Machine-learning estimates, not calculations

compound, space group, system, method, remark, result
alpha-quartz SiO2, P3221, single Na atom replacing Si as a nearest neighbour of C occupying one O site, ML-predicted HSE06, -, binding energy (positive if they attract) (between neutral defects) 6.52 eV
baddeleyite-type HfO2, -, Ag in place of one Hf atom paired with an O_i interstitial, ML-estimated HSE06, shallow levels aren't counted, ε(-1/-2) measured down from the conduction band edge 3.63 eV
bixbyite Y2O3, -, Ta on Y's site next to Zn on Y's site, surrogate HSE06, shallow levels aren't counted, -1/-3 charge-state transition energy above the VBM 5.42 eV
hexagonal La2O3, -, complex of a C atom occupying a La site and Nb on the La site, ML-estimated HSE06, -, fixed-charge binding energy (q = +3) 0.8 eV
HfSiO4, I41/amd, "interstitial Nb atom [+5], zircon-type", ML-predicted r2SCAN, -, migration barrier 1.27 eV
Sc2O3, Ia-3, "Sb migration by the interstitial mechanism, bixbyite, charge +1", ML-r2SCAN, -, diffusion barrier 1.25 eV
3C-SiC, -, Sn on Si moving with a neighbouring V_Si carrying total charge -2, ML-estimated HSE06, -, hopping barrier for long-range diffusion 3.78 eV
alpha-Al2O3, R-3c, complex of a Ge atom occupying an Al site and S in place of one O atom, ML-HSE06, shallow levels aren't counted, thermodynamic +1/-1 level above the valence band 5.55 eV
diamond, -, Pt on C's site next to interstitial Be, ML-predicted HSE06, -, neutral-state association energy 3.27 eV
zinc-blende ZnS, -, interstitial Mo atom [0], ML-HSE06, -, diffusion barrier 1.21 eV
wurtzite GaN, -, nearest-neighbour configuration of substitutional C on the N site and an interstitial N atom, surrogate HSE06, shallow levels aren't counted, energy of the +2/0 transition above the valence band top 1.38 eV
β-Ga2O3, -, F_O-Sc_Ga pair, surrogate HSE06, -, neutral binding energy 0.08 eV